Approximate values: calculated results with some random noise added.

At the approximate r²SCAN level, the binding energy Eb for V_Al³⁻ + V_O²⁺ -> (V_Al–V_O)⁻ (positive = bound) for the V_O–V_Al pair in θ-aluminum(III) oxide (remark: v_Al(-3) may not be converged) is 4.58 eV.
Approximate HSE | the Li_Ga–In_Ga pair in gallium mononitride | binding energy Eb for Fermi energy at the conduction band edge (positive = bound) | 0.1 eV
Within the approximate HSE approximation, the binding energy Eb for Fermi energy at mid-gap (positive = bound) for the O_N–Ga_Al pair in aluminium nitride takes the value 0.02 eV.
Using approximate PBE0, we find that the binding energy Eb for F_O⁻ + O_i²⁻ -> (F_O–O_i)³⁻ (positive = bound) for F on O's site next to interstitial O in HfO2 (Pca21) (remark: the host may rearrange around F_O–O_i(-3)) is about 1.14 eV.
Within approximate PBE0, the binding energy Eb for P_Si⁻ + V_O²⁻ -> (P_Si–V_O)³⁻ (positive = bound) for the V_O–P_Si pair in tetragonal zirconium(IV) silicate (I4_1/amd, #141) comes to 1.53 eV.
Result for the V_Sc–Zr_Sc pair in cubic scandium sesquioxide (remark: the host may rearrange around Zr_Sc–v_Sc(+1)), approximate PBE0 level, binding energy Eb for Zr_Sc⁺ + V_Sc⁰ -> (Zr_Sc–V_Sc)⁺ (positive = bound): about 0.60 eV.
For reference, the approximate r²SCAN binding energy Eb for La_Hf⁻ + V_O²⁻ -> (La_Hf–V_O)³⁻ (positive = bound) for the V_O–La_Hf pair in tetragonal hafnium(IV) silicate (I4_1/amd, #141) is -0.11 eV.
Result for Hf on Si's site next to S on O's site in α-quartz SiO2 (P3221) (remark: Hf_Si–S_O(+3) may not be converged; S_O(+2) may not be converged; the host may rearrange around S_O(+2)), approximate HSE level, binding energy Eb for Hf_Si⁰ + S_O²⁺ + h⁺ -> (Hf_Si–S_O)³⁺ (positive = bound): about 2.7 eV.
Estimated binding energy Eb for C_O⁶⁺ + Ti_In⁺ -> (C_O–Ti_In)⁷⁺ (positive = bound) for C on O's site next to Ti on In's site in bixbyite In2O3 (Ia-3) (remark: C_O–Ti_In(+7) has rearranged away from the named sites; the host may rearrange around C_O–Ti_In(+7); C_O–Ti_In(+7) may not be converged; C_O(+6) may not be converged) (approximate PBE0): -1.01 eV.
With the approximate HSE functional, the binding energy Eb for Fermi energy at the conduction band edge (positive = bound) for the V_Se–O_Se pair in 2H-tungsten(IV) selenide (P6_3/mmc, #194) works out to 0.21 eV.
At the approximate HSE level, the binding energy Eb for F_O⁺ + S_O²⁺ -> (F_O–S_O)³⁺ (positive = bound) for the S_O–F_O pair in beta-gallium sesquioxide (C2/m, #12) is about -0.77 eV.
For the binding energy Eb for Fermi energy at mid-gap (positive = bound) for the N_C–C_Si pair in 3C-carborundum (F-43m, #216), the approximate HSE value is about 0.41 eV.
The binding energy Eb for Fermi energy at the conduction band edge (positive = bound) for the Hf_Si–C_Si pair in beta-trisilicon tetranitride (remark: some electrons of C_Si–Hf_Si(-4) may be the host's own; C_Si–Hf_Si(-4) may not be converged; C_Si(-4) can rearrange into a lower defect; some electrons of C_Si(-4) may be the host's own; C_Si(-4) may not be converged; some electrons of Hf_Si(-2) may be the host's own), according to approximate HSE, is about 1.12 eV.
Method: approximate HSE; property: binding energy Eb for P_C⁺ + vanadium_Si⁰ -> (P_C–vanadium_Si)⁺ (positive = bound); structure: Si-site vanadium next to C-site P in 4H-carborundum; value: 0.85 eV.
Result for Mg on Ti's site next to interstitial H in tetragonal SrTiO3 (I4/mcm) (remark: sensitive to the host's soft mode; the perfect host can distort, which the reference lacks), approximate HSE level, binding energy Eb for Fermi energy at mid-gap (positive = bound): about -0.3 eV.
The approximate HSE data give the binding energy Eb for N_O⁰ + Sr_La⁻ -> (N_O–Sr_La)⁻ (positive = bound) for N on O's site next to Sr on La's site in hexagonal La2O3 (P-3m1) as about 0.2 eV.
